O11H8CdClP3S in P-1
functional: ML-r2SCAN+rVV10
me*: 0.8 m_0

BaAs2O6 in Pmn21
functional: ML-r2SCAN+rVV10
shear modulus: 53 GPa

CuZn(110)/1L Bi2Te3 contact
functional: ML-r2SCAN+rVV10 with HSE06 band edges
remark: this method failed a lab check
φBn: -0.8 eV

rhombohedral PtHf2(PO4)3 in R-3c
functional: ML-r²SCAN
high-frequency dielectric constant: 3.6

non-crystalline SrLaNbOx (Sr:La:Nb = 54:33:13)
functional: ML-r2SCAN+rVV10
remark: a learned potential made the glass
density: 5.1 g cm⁻³

amorphous Si49Al41Ca10 oxide
functional: ML-r²SCAN
remark: a learned potential made the glass
static relative permittivity: 6.1

tetragonal MoPd5Zn4 in P4/mmm
functional: ML-r²SCAN
shear modulus: 68 GPa

CdTe(110) with a ScSb overlayer
functional: ML-r²SCAN
interfacial energy: 0.0 J m⁻²

Hf2TiAlN5 in C2/m
functional: ML-r²SCAN
shear modulus: 124 GPa

orthorhombic LaY3Sc16N24(130) in Cmcm
functional: an ML model of the study of adsorption in HSE06 (starting from r2SCAN's structures)
DFT-HSE06 adsorption energy of atomic oxygen: -0.5 eV

monoclinic CrO2F2 in P2_1/c
functional: ML-r²SCAN
εs: 5.3

Al, dilute limit of Mn doping
functional: ML-r²SCAN
solution energy relative to the elemental solute: -0.6 eV

HgThV2O8 in I-4m2
functional: ML-TASK
predicted bandgap: 3.4 eV

trigonal Ti13W4N19(01-11) in P-3m1
functional: ML-r²SCAN
work function φ: 3.7 eV

triclinic Ba2Ca2Al3Zn3Pd2Rh2 in P-1
functional: ML-r²SCAN
predicted bandgap: 0.0 eV

trigonal KFeIO6 in P312, T = 300 K
functional: ML-r²SCAN
lattice thermal conductivity κ_pure of isotopically pure material: 4 W/m·K